## amorphous Nb92Si8 oxynitride with 50% N
ML-r2SCAN+rVV10 results
remark: a learned potential made the glass
Young's modulus E: 125 GPa

## intermetallic CrLa4CuIn2 (P4/mmm)
ML-DFT (r2SCAN) results
Drude plasma energy ħΩ_p: 2.78 eV

## Cs6ZnAs2Se (R-3m), Li substituting for Zn
ML-r2SCAN+rVV10 with HSE06 band edges results
remark: further charges may be stable
trap level Et − Ev (0/-): 0.73 eV

## ordered Na0.75Li0.25Br (Cmmm), Se substituting for Br
ML-r2SCAN+rVV10 with HSE06 band edges results
remark: further charges may be stable
trap level Et − Ev (+/0): 1.41 eV

## a-Si16.8Hf14.8Al2O66.3
ML-r2SCAN+rVV10 results
remark: a learned potential made the glass
Young's modulus E: 90 GPa

## intermetallic Y2ZrRu (Imm2)
ML-DFT (r2SCAN) results
enthalpy of formation: -0.25 eV/atom

## CaLa4Au7 (P-1), (11-2) surface
ML-DFT (r2SCAN) results
γ_surf: 0.78 J/m^2

## amorphous Si70Co27Hf3 oxynitride with 47% N
ML-r2SCAN+rVV10 results
remark: a learned potential made the glass
mass density: 3.53 g/cc

## TiP2Se6 (R3)
ML-r2SCAN+rVV10, quasi-harmonic to first order results
αV/3 at 300 K (r2SCAN): 13.5 10⁻⁶/K

## Ba2ZnSbP (P2_1/m)
ML-DFT (r2SCAN) results
me*: 0.75 m_e

## amorphous La0.6Tb0.4Ti1.5/SiGe insulator-semiconductor interface
ML-r2SCAN with hybrid band edges results
remark: a learned potential made the glass; this method failed a lab check; 4f levels left out
conduction-band offset ΔEc (La0.6Tb0.4Ti1.5 minus SiGe): 1.24 eV

## InxGa1−xSb (x = 0.1875)/Si1−xGex (x = 0.15625), pseudomorphic on AlAs0.0625P0.9375(001)
ML-HSE06 + spin-orbit coupling results
remark: this method failed a lab check
valence band discontinuity ΔEv (positive if higher in In0.1875Ga0.8125Sb): 1.42 eV

## LaBi2SrO4Br2 (C222), (111) surface
ML-DFT (r2SCAN) results
H adsorption energy (r2SCAN): -0.34 eV

## Rb2ZrTe3O12 (R-3m)
ML-DFT (r2SCAN) results
me*: 0.49 m_e

## Ag2Bi3TeO3F9 (C2)
ML-PBE0 results
estimated band gap Eg: 4.87 eV

## potassium magnesium tantalum sulfide (K3Mg3Ta2S8) (C2/c)
ML-r2SCAN+rVV10 results
rigidity modulus: 21.8 GPa

## AlxGa1−xAs (x = 0.0625)/InxAl1−xAs (x = 0.4375), pseudomorphic on InP(001)
ML-HSE06 + spin-orbit coupling results
remark: this method failed a lab check
conduction band discontinuity ΔEc (positive if higher in In0.4375Al0.5625As): 0.34 eV

## Sr2GeO4 (Pna2_1), H interstitial defect
an ML model of the study of a defect (r2SCAN, against HSE06's band edges) results
remark: further charges may be stable
defect formation energy at mid-gap under the most favorable growth conditions: 0.55 eV

## TcSi on amorphous HfO2 with 7 O/nm² between them
ML-DFT (r2SCAN) results
remark: a learned potential made the glass; this method failed a lab check
effective work function: 4.53 eV

## K5Ti2Ge2O9(PO4) (P-1)
ML-DFT (r2SCAN) results
hole effective mass: 25.8 m_e

## iron aluminum silicide (FeAl2Si) (P6_3/mmc)
ML-DFT (r2SCAN) results
Drude plasma energy ħΩ_p: 3.39 eV

## SrC3Br8 (R-3m)
ML-hybrid DFT (HSE06) results
estimated band gap Eg: 4.31 eV

## Ti2N(111)/Sb(0001) interface
ML-r2SCAN+rVV10 results
remark: this method failed a lab check
W_sep: 1.31 J/m^2

## PaIn3 (P6/mmm)
ML-DFT (r2SCAN) results
estimated band gap Eg: 0.00 eV

## intermetallic Sc3Rh2Ga4 (C2/m)
ML-DFT (r2SCAN) results
rigidity modulus: 53 GPa

## crystalline HfW on amorphous ZrO2
ML-DFT (r2SCAN) results
remark: a learned potential made the glass
unrelaxed W_sep: 4.34 J/m^2

## amorphous Ta66W34 oxide
ML-r2SCAN+rVV10 results
remark: a learned potential made the glass
mass density: 6.59 g/cc

## calcium manganese oxide (Ca3Mn2O5) (Immm)
ML-r2SCAN+U and HSE06 results
static dielectric constant κ: 17.7

## a-Sn19.6Hf11.2In3O66.2
ML-r2SCAN with HSE06's shift results
remark: a learned potential made the glass; this method failed a lab check
estimated Tauc optical gap: 3.12 eV

## NiAl(110) contact to monolayer PdSe2
ML-r2SCAN+rVV10 with HSE06 band edges results
remark: this method failed a lab check
Schottky barrier height for electrons: 1.02 eV

## a-Al16.5Si15Ba6.9O61.6
ML-r2SCAN with HSE06's shift results
remark: a learned potential made the glass; this method failed a lab check
estimated Tauc optical gap: 6.23 eV

## Ho2V2C3 (C2/m), Ho and V on each other's sites, charge: 0
ML-DFT (r2SCAN) results
defect formation energy E_form of a closely spaced antisite pair: 3.80 eV